Output of a DFT surrogate for materials that may not exist

We ran ML-RPBE on the (100) facet of La₂Y₂Ge₃ (space group I4̄3d) and found that its RPBE adsorption energy of O is -2.75 eV. When amorphous Sb49Se26Te25 is calculated with ML-r²SCAN with HSE06's shift (remark: a learned potential made the glass; this method failed a lab check), the predicted Tauc gap is 0.68 eV. When Ba₄Sr₂Ag₃Ir₃O₁₈ (space group P1) is calculated with ML-r2SCAN, the E_form is -1.63 eV per atom. We ran ML-r2SCAN on the point defect V(Ni)⁰ in TaCoNiIr (space group Pmmm) (μ_Ni at the Ni-rich limit) and found that its formation energy is 2.38 eV. We ran ML-r²SCAN+rVV10 on Ag2MgSiS4 (space group Pc) (remark: without LO-TO splitting) and found that its maximum zone-center phonon frequency (no LO-TO splitting) is 507 1/cm. When Gd3ONSe2 (space group C2/m) is calculated with ML-HSE06, the predicted E_gap is 2.81 eV. When bilayer Nb3Cl8 is calculated with ML-r²SCAN+rVV10 (remark: this method failed a lab check), the interfacial work of separation is 0.232 J m-2. When the point defect V(B)⁰ in B₂O (space group Pn3̄m) (μ_B at the B-rich limit) is calculated with ML-r2SCAN, the formation energy is 1.93 eV. We ran ML-HSE06 on the (110) surface of Sb2O2S (space group Pnma) (from the bulk band edges) and found that its ionisation energy is 5.60 eV. We ran ML-r2SCAN on melt-quenched amorphous Zr₀.₃₅Si₀.₁N₀.₃₃H₀.₂₂ (mass density 1.950 g cm⁻³) (remark: a learned potential made the glass) and found that its εs is 16.7. When the (0001) facet of V₂SnO (space group P6₃/mmc) is calculated with ML-r2SCAN, the r2SCAN Ead(OH) is -1.95 eV. When a CuAu(101) coating on Al-terminated γ-LiAlO2-structured LiAlO₂(101) is calculated with ML-r²SCAN+rVV10 with HSE06 band edges, the ΦBn is 3.50 eV. We ran ML-r2SCAN on melt-quenched amorphous Si₀.₄₃Al₀.₃₁Y₀.₂Ti₀.₀₆O₁.₇₅ (remark: a learned potential made the glass) and found that its E_form is -3.18 eV per atom. When amorphous C49N30Si21 at 2.348 g/cm³ is calculated with ML-r²SCAN+rVV10 (remark: a learned potential made the glass), the Young's modulus of elasticity is 184 GPa. We ran ML-r²SCAN+U on Na₄AgCrCl₈ (space group Cmmm) and found that its effective mass of electrons is 7.9 m_e. When Pnma BiF3(100) on R-3m CuInO2(01-12) is calculated with ML-r²SCAN+rVV10 with HSE06 band edges, the VBO (film − the substrate) is -3.08 eV. We ran ML-r²SCAN+rVV10 on the (001) facet of thallous iodide (TlI) (space group P4/nmm) and found that its ionisation energy is 5.43 eV. We ran ML-r²SCAN+rVV10 with HSE06 band edges on the TiW(100) [bcc (100)]/KMgH₃(100) contact (remark: this method failed a lab check) and found that its ΦBn is 0.76 eV. We ran ML-r²SCAN with HSE06 band edges on the point defect Sr(Ag) in argentous oxide (Ag₂O) (space group Pn3̄m) (remark: further charges may be stable) and found that its (+1/0) thermodynamic transition level above the valence band edge is 1.00 eV. We ran ML-r2SCAN on the (100) surface of ZrO2 (space group Pnma) and found that its ionisation energy is 7.43 eV. When Np and Te on each other's sites in NpTe5 (space group Cmcm) (charge: 0) is calculated with ML-r²SCAN+rVV10, the energy cost of swapping two nearby atoms is 2.24 eV. When the (001) facet of Mn₁₀Cr₂Co₂Rh₅ (space group P4/mmm) is calculated with ML-r2SCAN, the work function φ is 3.96 eV. When P6/mmm AlB2(0001) on Pm-3m SrTiO3(110) is calculated with ML-r²SCAN+rVV10 with HSE06 band edges (remark: this method failed a lab check), the ΦBn is 0.11 eV. We ran ML-r²SCAN+rVV10 on the Cu(110)/MgAl₂C₂(0001) interface (remark: this method failed a lab check) and found that its separation work is 1.90 J m-2. When the (0001) surface of CaB2S4 (space group P-6m2) is calculated with ML-r²SCAN+rVV10, the γ_surf is 0.19 J m-2. We ran ML-r²SCAN and r²SCAN+rVV10 on Nb₂Pt₃S₈ (space group Pbam) and found that its low-frequency dielectric constant is 13.2. When NH₄PdCl₃ (space group P4̄m2) is calculated with ML-HSE06, the predicted E_gap is 1.52 eV. We ran ML-HSEsol on Sr₃B₂S₆ (space group C2/m) and found that its low-frequency dielectric constant is 9.2. We ran ML-r²SCAN with HSE06 band edges on the PdGa₅–ZnO(0001̄) interface (remark: this method failed a lab check) and found that its ΦBn is -0.12 eV. We ran ML-r²SCAN+U+rVV10 on Sn₂BO₅ (space group C2/m) and found that its predicted E_gap is 1.92 eV. When Li₂CdSiSe₄ (space group P2₁) is calculated with ML-r2SCAN, the high-frequency dielectric constant ε∞ (r2SCAN) is 4.94. We ran ML-HSE06 + spin-orbit coupling on Si/Si0.875Ge0.125 on Ge(110) (remark: this method failed a lab check) and found that its VBO (first layer − the second layer) is -0.07 eV.